At the ML-r²SCAN+rVV10 with HSE06 band edges level, a film of NdB₃O₆(101̄) on Cu₂O(110) (remark: 4f levels left out) shows a barrier height for holes going from NdB₃O₆ to Cu₂O of -3.13 eV. At the ML-r²SCAN+rVV10 level, a-S-Ge-Ga (37 at.% Ge and 17 at.% Ga, balance S) (remark: a learned potential made the glass) shows an energy of formation of -0.29 eV/atom. At the ML-HSE06 level, Al₂AmS₄ (Cccm, orthorhombic) shows an estimated bandgap energy of 2.46 eV. At the ML-HSE06 level, La₂SnBr₂ (R3̄m, rhombohedral) shows an estimated bandgap energy of 0.58 eV. At the ML-r²SCAN+rVV10 level, the (11-22) surface of Cs3RbMo2S8 (P-3m1) shows an E_surf of 0.24 J/m2. According to ML-r2SCAN, a (0001)-oriented surface of Ni₃H (P6₃22, hexagonal) has an E_surf of 1.66 J/m2. At the ML-r²SCAN+rVV10 with HSE06 band edges level, an YPd₃(100)/ZnGa₂O₄(110) stack, lattice match 4 (remark: this method failed a lab check) shows an n-type SBH of 0.81 eV. According to ML-r2SCAN, Sn at infinite dilution in body-centered cubic W has an enthalpy of solution from the pure element of 1.84 eV.